Estimates, from a fitted model

For each compound: ML-estimated forbidden gap [eV]; ML-estimated static dielectric constant; ML-estimated Young's modulus [GPa]; ML-estimated thermal conductivity κ [W/(m K)]; ML-estimated Debye temperature θ_D [kelvins]
H3.12Br2.88C4S2N4O3 | 2.7 4.5 14.5 1.74 201
Li2La4S7 | 2.8 20 83 1.26 295
Li0.12La0.88TiO3 | 0.47 22 173 2.48 484
Na0.75K0.25SmSe2 | 2.8 13 58 1.89 229
K3ZrTa3O11 | 3.9 62 169 1.91 421
Mn1.94Ca0.06O3 | 1.5 18 168 3.48 531
In0.06Ga1.94SiPbSe6 | 2.2 18 44.9 0.65 194
Na0.4K0.6AsSe2 | 1.9 13 24.2 0.86 170
NiSc2O0.15S3.85 | 1.2 16 99 2.68 364
Rb2VAgTe4 | 0.9 10 16.9 0.59 123
Hg0.1Mn0.9S | 2.3 16 65 2.07 278
Cs1.25K0.75PdI6 | 1.1 8 12.5 0.58 98.2
K2La2Ho2Te7 | 1.6 13 39.4 0.92 162
Cs0.6Rb0.4CSO3F3 | 7.3 4.6 12.9 0.89 169
Fe2Se7O7N2 | 2.4 7.8 34.4 2.55 213
V2Zn2Sb2As2O17 | 2.8 9 93 3.24 389